Estimated by a model fitted to DFT

formula & symmetry & system & theory & remark & result \\
\hline
wurtzite AlN & P6$_{3}$mc & Ge–P defect pair (Ge$_{\mathrm{Al}}$–P$_{\mathrm{N}}$) & ML-HSE06 hybrid DFT & shallow levels aren't counted & transition level below conduction band (+2/+1) 5.41 eV \\
4H-SiC & - & Ge–Cr defect pair (Ge$_{\mathrm{Si}}$–Cr$_{\mathrm{i}}$) & ML-predicted HSE06 hybrid DFT & shallow levels aren't counted & transition level above valence band (+1/0) 2.43 eV \\
polar orthorhombic HfO$_{2}$ & - & Ru hopping between interstitial positions, charge state +2 & ML-estimated r2SCAN meta-GGA & - & migration barrier 3.11 eV \\
fluorite-type CaF$_{2}$ & - & Zr hopping between interstitial positions, charge state 0 & surrogate r2SCAN meta-GGA & - & migration barrier 1.29 eV \\